None of the values below was calculated or measured; each is a machine-learned estimate of what the named method would yield. Some random noise has been added.

Going by estimated r²SCAN, the relaxed interfacial work of separation for an overlayer of Ag(001) on MgF2(100) with aluminum at a coverage of 1/3 ML at the buried interface (remark: not checked against measurements) should be 0.4 J/m^2.
The estimated r2SCAN+rVV10 relaxed film-substrate work of separation for the Au(111)/RhSi(001) junction incorporating 9.2 atoms/nm² of fluorine (remark: this method has passed no lab check, and failed one on pairs that react) is about 0.2 J/m^2.
With estimated r²SCAN, the work of separation (relaxed separated slabs minus the joined interface, per unit area, with the impurity on its preferred side) for an interface holding a sheet density of 8.8e14 aluminum atoms per cm² between Sc(0001) and W2C(111) (remark: not checked against measurements) is 3.34 J/m^2.
For the Mo(110)/YF3(010) stack with carbon at a coverage of 0.33 ML between the layers (remark: not checked against measurements), the work of separation (relaxed, with the impurity staying on whichever surface gives the lower energy) expected from estimated r²SCAN is 0.4 J/m^2.
